We used a machine-learned model to estimate what the named method would give for every value below; these are not calculations or measurements. Some random noise has been added.

If surrogate r2SCAN is used for MoSi₂(110) coated with Zn(0001), with 5.7 atoms of chromium per square nanometre at the boundary (remark: not checked against measurements), the resulting interfacial work of separation (both surfaces relaxed, impurity retained by the one that binds it more strongly) is about 2.7 J m-2.
For a system consisting of a single hydrogen interstitial at the plane of contact between Ru₂Si and SiGe(001) (remark: an idealized interface), the surrogate r2SCAN interfacial segregation energy is -1.2 eV.
[surrogate HSE06] The binding energy (positive if they attract) (between neutral defects) for a vacancy of W next to P on W's site in 2H-WS2 (P63/mmc) is 1.0 eV.
We consider interstitial O next to interstitial Zr in zinc-blende InP (F-43m), for which the surrogate HSE06 pairing energy (neutral pair from neutral constituents, > 0 is attractive) is 2.0 eV.
With surrogate r2SCAN+rVV10, the relaxed work of adhesion for IrO₂(101) covered first with nitrogen at a dose of 1.1e15 cm^-2 and then with Ir(001) (remark: this method has passed no lab check, and failed one on pairs that react) is about 1.0 J m-2.
Checked the surrogate r2SCAN+rVV10 relaxed work of separation (impurity left on the energetically preferred surface) for a film of Pd(001) on W-terminated W₂B(001) with chlorine at an areal density of 3.2 nm^-2 at the interface (remark: this method has passed no lab check, and failed one on pairs that react) and got about 2.8 J m-2.
Evaluating the pair dissociation energy (energy needed to split the neutral pair into isolated neutral defects) for WSe₂ monolayer with an added tantalum atom on top of the layer sitting right next to one cobalt atom adsorbed on the sheet with surrogate HSE06 gives 2.8 eV.
The complex binding energy for neutral defects (energy released on pairing) for the vacancy-Cl pair (V(N)–Cl(i)) in Si2N2O (Cmc21), according to surrogate HSE06, is 5.0 eV.
For the complex formed by antimony at the oxygen position and an interstitial palladium atom in ceria (cerium(IV) oxide) (Fm-3m), surrogate HSE06 gives the binding energy (energy released on pairing) for neutral defects as 3.3 eV.
Surrogate HSE06 puts the binding energy for neutral defects (positive means attraction) for the S–C complex (S_Te–C_Zn) in cubic zinc telluride at 0.1 eV.
According to surrogate r2SCAN, the segregation energy for the zinc interstitial at an interface site in the HfN/Si(110) stack (remark: an idealized interface) equals -1.57 eV.
